Estimated by a model fitted to DFT

formula & theory & remark & work of separation [J/m²] \\
\hline
hexagonal BaAg5 (11-21) deposited on tetragonal Mo5Si3 (101) & ML-predicted r2SCAN+rVV10 & - & 2.55 \\
hexagonal Pt2B (10-10) deposited on bcc V (110) & ML-predicted r2SCAN+rVV10 & - & 5.47 \\
monoclinic MoO2 (10-1) deposited on B2 HoRh (110) & ML-predicted r2SCAN+rVV10 & - & 2.78 \\
zinc-blende AlSb (111)B deposited on rhombohedral ZnTiO3 (0001) & ML-predicted r2SCAN+rVV10 & - & 1.62 \\
tetragonal Ta2Si (211) deposited on fcc Ag (100) & ML-predicted r2SCAN+rVV10 & - & 2.7 \\
anti-ThCr2Si2-type Gd2BiO2 (001) deposited on cubic TiIr3 (110) & ML-predicted r2SCAN+rVV10 & - & 3.39 \\
Ti (0001)/MoN (10−11) interface & ML-predicted r2SCAN+rVV10 & this method has passed no lab check, and failed one on pairs that react & 5.39 \\
cubic Rb2PtCl6 (111) deposited on trigonal Pd3P2S8 (0001) & ML-predicted r2SCAN+rVV10 & - & 0.12 \\
oP10-CrB4 (101) deposited on cubic Ir (100) & ML-predicted r2SCAN+rVV10 & - & 5.11 \\
P213 CoSi(110) on I41/amd HfSiO4(100) & ML-predicted r2SCAN+rVV10 & this method failed a lab check: work of separation & 0.95 \\
I4/mmm BaO2(110) on P63/mmc Na3As(0001) & ML-predicted r2SCAN+rVV10 & - & 0.65 \\
monoclinic ZnV2O6 (001) deposited on palmierite-type Sr3V2O8 (0001) & ML-predicted r2SCAN+rVV10 & - & 0.76 \\
P21/c MoO2(10-1) on Fm-3m Ir(111) & ML-predicted r2SCAN+rVV10 & - & 2.36 \\
fcc Pb (100) deposited on trigonal HfS2 (0001) & ML-predicted r2SCAN+rVV10 & this method failed a lab check: work of separation & 0.45 \\
Pt (111)/TaN-terminated tungsten carbide-type TaN (10−11) interface & ML-predicted r2SCAN+rVV10 & this method has passed no lab check, and failed one on pairs that react & 3.7 \\
fcc Rh (100) deposited on hexagonal Ta4AlC3 (0001) & ML-predicted r2SCAN+rVV10 & - & 6.45 \\
trigonal HfTe2 (0001) deposited on orthorhombic BaB2Se6 (001) & ML-predicted r2SCAN+rVV10 & this method failed a lab check: work of separation & 0.26 \\
Cu (001)/LiCl (110) interface & ML-predicted r2SCAN+rVV10 & this method failed a lab check: a work of adhesion's change between two substrates & 0.56 \\
P4mm BaTiO3(100) on Fdd2 Au2O3(110) & ML-predicted r2SCAN+rVV10 & - & 2.12 \\
hexagonal Hf5Ge3 (10-11) deposited on hexagonal Pm (0001) & ML-predicted r2SCAN+rVV10 & - & 2.66 \\
Na (110)/MoB2 (10−14) interface & ML-predicted r2SCAN+rVV10 & this method has passed no lab check, and failed one on pairs that react & 1.59 \\
tetragonal NbPd3 (101) deposited on hexagonal CdSe (10-10) & ML-predicted r2SCAN+rVV10 & this method failed a lab check: work of separation & 1.99 \\
Cd (0001)/Ni2B (101) interface & ML-predicted r2SCAN+rVV10 & this method has passed no lab check, and failed one on pairs that react & 2.48 \\
Fm-3m ThN(111) on Fm-3m SrS(100) & ML-predicted r2SCAN+rVV10 & this method failed a lab check: work of separation & 0.7 \\
hexagonal TaSi2 (0001) deposited on cubic CaO (100) & ML-predicted r2SCAN+rVV10 & this method failed a lab check: work of separation & 1.17 \\
monoclinic ZrTe3 (001) deposited on hexagonal Re (0001) & ML-predicted r2SCAN+rVV10 & - & 1.75 \\
cubic ScS (100) deposited on rhombohedral Bi2Te3 (0001) & ML-predicted r2SCAN+rVV10 & this method failed a lab check: work of separation & 0.7 \\
MAX-phase Ti2AlN (10-10) deposited on cubic CaTe (100) & ML-predicted r2SCAN+rVV10 & this method failed a lab check: work of separation & 0.6 \\
tetragonal Ba3TiS5 (001) deposited on monoclinic Li3TaO4 (001) & ML-predicted r2SCAN+rVV10 & - & 0.92 \\
fcc Cu (111) deposited on bcc Nb (100) & ML-predicted r2SCAN+rVV10 & - & 3.45 \\
orthorhombic Nb2B3 (010) deposited on cubic ScPt (110) & ML-predicted r2SCAN+rVV10 & - & 3.41 \\
orthorhombic V3B4 (001) deposited on tetragonal BaNb4O6 (100) & ML-predicted r2SCAN+rVV10 & - & 6.05 \\